Compound, Space group, System, Method, Remark, Result
In3PS3, Cm, -, ML-r2SCAN+rVV10, without LO-TO splitting, highest zone-center phonon 394 cm⁻¹
Cs12O18Sn4SrTe, P312, -, ML-r²SCAN, -, static dielectric constant 10.1
O6Sb2Sn, C2/c, boron on the antimony site, ML-r2SCAN with HSE06 band edges, further charges may be stable, transition level above valence band (0/-1) 1.17 eV
amorphous Mg59Si41 oxynitride with 20% N, -, -, ML-HSE, a learned potential made the glass, estimated gap with tail states 4.19 eV
Ge2Hg3K2S8, C2, -, ML-HSE, -, electronic permittivity 4.94
C12H18N2, P-1, -, ML-r2SCAN+rVV10, -, hole mass 5.4 m_e
Au4Co2N4Zr5, P6_3/mmc, (10-18) surface, ML-r²SCAN, -, work function 3.77 eV
NbPt2 on ZnO(000-1), -, -, ML-r2SCAN with HSE06 band edges, this method failed a lab check, electron barrier 0.41 eV
Ge16ScZr15, Cm, -, ML-r²SCAN, -, estimated band gap 0.00 eV
CdRb2SnTe4, I-42m, (100) surface, ML-r2SCAN+rVV10, -, surface energy 0.30 J/m²
GaIn2Te3, C2/m, (20-1) surface, ML-r2SCAN+rVV10, -, ionization energy 5.23 eV
tin dioxide (101) [P4_2/mnm]/magnesium heptaboride (010) [Imma] interface, -, -, ML-r2SCAN+rVV10 with HSE06 band edges, -, valence offset (film less substrate) -2.61 eV
strontium sulfide (100) [Fm-3m] deposited on magnesium aluminate (100) [Fd-3m], -, -, ML-r2SCAN+rVV10, this method failed a lab check, work of separation 1.34 J/m²
Ac2CeRb3Se6, C2/m, -, ML-HSE, -, electronic permittivity 4.18
Sc2Zn6S8O3, P-1, "Zn migration by the interstitial mechanism, charge: 2, path: the easiest", ML-r2SCAN+rVV10 on a learned potential's paths, -, migration barrier 0.59 eV
FrI6O18RbRh, R3m, -, ML-r²SCAN, -, estimated band gap 0.54 eV
CdV2O6, P-1, -, ML-PBEsol+U, -, electronic permittivity 5.64
half-Heusler IrNbSn, -, (110) surface, ML-r2SCAN+rVV10, -, surface energy 2.53 J/m²
Cd4Co2O, I4/mmm, "cadmium vacancy (V_Cd) diffusion, ion charge: 2, path: the easiest", ML-r2SCAN+rVV10 on a learned potential's paths, -, migration barrier 0.41 eV
Sc(0001) on NaF(110) (rock salt structure), -, -, ML-r2SCAN+rVV10, this method failed a lab check, work of separation 1.08 J/m²
a-ZrO2 with an AuCa overlayer, -, -, ML-r²SCAN, a learned potential made the glass, unrelaxed work of separation 2.45 J/m²
CsF2NbO5W, P1, -, ML-HSE, -, estimated band gap 4.02 eV
Ca2Rh, C2/m, -, ML-r²SCAN, -, shear modulus 16.9 GPa
BLiMgO3, P2_1/c, (010) surface, ML-r²SCAN, -, ionization energy 5.91 eV
calcium sulfide (100) [Fm-3m] deposited on zinc tungstate (010) [P2/c], -, -, ML-r2SCAN+rVV10, this method failed a lab check, work of separation 0.71 J/m²
triiron silicide/beryllium telluride (001) stack, -, -, ML-r²SCAN, -, interface energy 2.27 J/m²
FeNaO4Sn, P2_1/c, -, ML-r2SCAN+U, without LO-TO splitting, highest zone-center phonon 703 cm⁻¹
Ga4Nb5, I4/m, -, ML-LDA, -, bulk modulus 171 GPa
Ga3InS4, R3m, -, ML-r2SCAN+rVV10, -, shear modulus 20.4 GPa
Cu3Te4Ti, P-43m, -, ML-r2SCAN+rVV10, -, estimated band gap 0.00 eV
face-centered cubic Pd, -, isolated Ti impurity, ML-r²SCAN, -, heat of solution from its element -3.23 eV
Hf8N3P2, C2/m, -, ML-r²SCAN, -, plasma frequency 2.69 eV